an ML model of the study of a defect (r2SCAN+rVV10, against HSE06's band edges, with one trapped carrier's self-interaction removed) gives an interstitial Cl atom (Cl(i)) in triclinic Al2Si4O11 (space group P-1) (remark: further charges may be stable) a defect formation energy for a midgap Fermi level, minimized over the allowed atomic chemical potentials of 0.94 eV. ML-r2SCAN with HSE06 band edges gives Rh substituting for Ga (RhGa) in tetragonal ordered Ga0.75Al0.25P (space group I-42m) (in the growth environment that most promotes this defect) (remark: further charges may be stable) a formation energy with the Fermi level at midgap of 2.38 eV. ML-r2SCAN with HSE06 band edges gives O vacancy in Ca7AgZn8O16 (space group P-31c) (in the growth that favours it most) (remark: further charges may be stable) a formation energy with the Fermi level at midgap of 1.20 eV. ML-r2SCAN with HSE06 band edges predicts that an interstitial H atom (H(i)) in hexagonal Mg2Ti3O8 (magnesium titanium oxide) (space group P63mc) (in the growth environment that most promotes this defect) (remark: further charges may be stable) has a formation energy with the Fermi level at midgap of -0.66 eV. an ML model of the study of a defect (r2SCAN, against HSE06's band edges) predicts that an interstitial Cu atom (Cu(i)) in langasite-type La3Ga5SnO14 (remark: further charges may be stable) has a defect formation energy for a midgap Fermi level, minimized over the allowed atomic chemical potentials of 1.59 eV. ML-r2SCAN with HSE06 band edges predicts that Ta substituting for O (TaO) in monoclinic ordered Mg0.25Zn0.75O (space group Cm) (in the growth environment that most promotes this defect) (remark: further charges may be stable) has a formation energy with the Fermi level at midgap of 3.49 eV. ML-r2SCAN with HSE06 band edges predicts that Au substituting for Li (AuLi) in monoclinic Li3TaO4 (lithium tantalum oxide) (space group C2/c) (in the growth environment that most promotes this defect) (remark: further charges may be stable) has a formation energy with the Fermi level at midgap of 1.79 eV. an ML model of the study of a defect (r2SCAN, against HSE06's band edges) predicts that H substituting for O (HO) in trigonal ordered Mg0.5Zn0.5O (space group P3m1) (remark: further charges may be stable) has a defect formation energy for a midgap Fermi level, minimized over the allowed atomic chemical potentials of 0.70 eV.